Q: What does ML-r²SCAN+rVV10 give for the magnesium aluminate (100)/InGaAs2(112) [zincblende (110)] interface, coincidence cell 4 (remark: this method failed a lab check)?
A: The work of separation is 1.5 J/m².

Q: What does ML-r²SCAN+rVV10 with HSE06 band edges give for V on Mg's site in Mg3CdTe4 in P-43m (in the growth that favours it most) (remark: further charges may be stable)?
A: The formation energy with Fermi level in mid gap is 1.2 eV.

Task: estimate the ML-DFT (r2SCAN) result for Bi7Sc3Zr11Sb2 in P-4m2, tetragonal.
Answer: formation energy -0.6 eV/atom

Task: estimate the ML-DFT (r2SCAN) result for Pt11Cd6ZnMg3 in Pm, monoclinic.
Answer: plasma frequency 5.8 eV

Q: What does ML-HSE06+SOC give for the gallium arsenide/Zn0.75Hg0.25S heterojunction, strained to InP (110) (remark: this method failed a lab check)?
A: The hole barrier from the first layer into the second is 1.0 eV.

Q: What does ML-r²SCAN+rVV10 with HSE06 band edges give for 1L bismuth selenide on a tin(100) electrode (remark: this method failed a lab check)?
A: The electron barrier is -0.8 eV.

Q: What does an ML model of a dielectric-dependent hybrid+SOC give for the β-Al1.25In0.25Ga0.5O3/β-AlGa0.75In0.25O3 heterojunction, strained to β-Al0.25Ga1.75O3 (010) (remark: this method failed a lab check)?
A: The electron barrier from the first layer into the second is -0.1 eV.

Task: estimate the ML-DFT (r2SCAN) result for GeSi38BC39As in P1, triclinic.
Answer: electronic permittivity by r2SCAN 6.8

Q: What does ML-hybrid DFT (HSE06) give for a (112)-oriented surface of MoSbOF9 in P2_1/c, monoclinic (from the bulk band edges)?
A: The ionization energy is 11.7 eV.

Q: What does ML-r²SCAN+rVV10 give for the calcium(111)/B-ended tantalum diboride (0001) (aluminium diboride structure) interface (remark: this method failed a lab check)?
A: The work of separation is 3.1 J/m².

Task: estimate the ML-DFT (r2SCAN) result for the vanadium–silicon anti-site defect pair in Co7Zn2V4Y6Si12 in P2/m, monoclinic (charge: 0).
Answer: energy to exchange two nearby atoms 1.3 eV

Task: estimate the ML-DFT (r2SCAN) result for the (001) surface of LaZr4Sn3Sb4 in P21/m.
Answer: surface energy 0.8 J/m2

Task: estimate the ML-r²SCAN+rVV10 result for amorphous Pt54Sr46 oxynitride with 5% N (remark: a learned potential made the glass).
Answer: density 6.6 g/cm³

Q: What does ML-DFT (r2SCAN) give for the (10-13) surface of YbCuBi in P63/mmc?
A: The surface energy is 0.8 J/m2.

Task: estimate the ML-r²SCAN+rVV10 result for AlPbSiOx glass (Al:Pb:Si = 39:32:29) (remark: a learned potential made the glass).
Answer: Young's modulus 57 GPa

Task: estimate the ML-DFT (r2SCAN) result for a-SiO2/(Cs,Sr)Ox/a-HfO2 (Cs:Sr = 75:25 in the interlayer) (remark: a learned potential made the glass; this method failed a lab check; the HfO2 is largely crystalline).
Answer: threshold shift -2.06 V